Properties predicted by machine learning (not simulated directly)

[ML-HSE06 hybrid DFT] amorphous Si55Ta45 oxynitride with 30% N (remark: a learned potential made the glass): predicted E_gap (incl. tail states) = 3.34 eV
[ML-r²SCAN+U] Na3PmCr4Sn4O16 (P-1): hole mass = 6.1 m0
[ML-HSE06 with spin–orbit coupling] junction between Si0.6875Ge0.1875Sn0.125 and AlP0.8125Sb0.1875, pseudomorphic on Ge(110) (remark: this method failed a lab check): valence band lineup (Si0.6875Ge0.1875Sn0.125 measured from AlP0.8125Sb0.1875) = 0.67 eV
[ML-r²SCAN with HSE06 band edges] AlGaN2(10-10)–PdCu interface (remark: this method failed a lab check): n-type barrier height = 2.31 eV
[ML-r²SCAN+rVV10] amorphous Te24.7Nb5.1Ba4.1O66.2 (remark: a learned potential made the glass): material density = 5.38 g/cm3
[ML-r²SCAN+rVV10] amorphous Ba2N3 (2.884 g/cc) (remark: a learned potential made the glass): formation energy per atom = -0.66 eV per atom
[ML-r2SCAN meta-GGA] La2YMgTlRu (P31m), neutral missing Mg atom (VMg), Mg-rich chemical potentials: formation enthalpy = 1.10 eV
[ML-r²SCAN+rVV10] ZnTe(110) covered by Sr3GeO(010) (remark: this method failed a lab check): work of separation = 1.10 J m⁻²
[ML-r2SCAN meta-GGA] Na3Rh2NpS6 (C2/m), (010) surface: specific surface energy = 0.68 J m⁻²
[ML-r²SCAN+U+rVV10] Ca4MnF10 (I4/m): ΔEf = -3.92 eV per atom
[ML-HSE06 with spin–orbit coupling] junction between Hg0.625Zn0.375S0.8125Te0.1875 and Zn0.0625Cd0.5Mg0.4375S, pseudomorphic on Si0.25Ge0.75(001) (remark: this method failed a lab check): valence band lineup (Hg0.625Zn0.375S0.8125Te0.1875 measured from Zn0.0625Cd0.5Mg0.4375S) = 1.23 eV
[ML-r²SCAN+rVV10 with HSE06 band edges] YPt3(111)/PdSe2(001) interface (remark: this method failed a lab check): n-type barrier height = 0.27 eV
[ML-r2SCAN meta-GGA] a-ZrO2 with a largely disordered Lu3Sn metal gate (remark: a learned potential made the glass; this method failed a lab check): effective gate work function φm,eff = 3.52 eV
[ML-HSE06 hybrid DFT] Te3W3Se4S4O4 (P-1): high-frequency dielectric constant = 8.8
[ML-r²SCAN+rVV10 with HSE06 band edges] AlPO4(0001) on Y2SiO5(11-1): valence band lineup (AlPO4 measured from Y2SiO5) = -1.11 eV
[ML-r²SCAN with HSE06 band edges] BAs(001)–RhIn interface (remark: this method failed a lab check): n-type barrier height = 1.48 eV
[ML-r2SCAN meta-GGA] VCu7Ga6O14 (R-3), (12-32) surface: valence band maximum below the vacuum level = 4.38 eV
[ML-r²SCAN+U] Sr6MnAl3Sn2O15 (Ima2) (remark: without LO-TO splitting): highest phonon wavenumber at q = 0 (without LO–TO splitting) = 843 cm-1
[ML-r²SCAN+rVV10] TiN(001) on Mo-ended SrMoO3(001) (cubic perovskite structure) (remark: this method failed a lab check): work of separation = 2.29 J m⁻²
[an ML model of the study of adsorption in HSE06+D4 (starting from r²SCAN's structures)] TiNbC2(10-17) surface (R-3m): O adsorption energy (HSE06+D4) = -0.17 eV
[ML-r2SCAN meta-GGA] CaYBiF8 (C2/m): conduction-band effective mass = 1.73 m0
[ML-r²SCAN+rVV10] hexagonal MoTe2(0001) covered by KZnF3(100) (remark: this method failed a lab check): work of separation = 0.45 J m⁻²
[ML-r²SCAN+D3] amorphous Se19S26Si55 (remark: a learned potential made the glass): predicted electronic gap not counting tail states = 2.03 eV
[ML-r2SCAN meta-GGA] NbCaSi (R32): bulk modulus = 75 GPa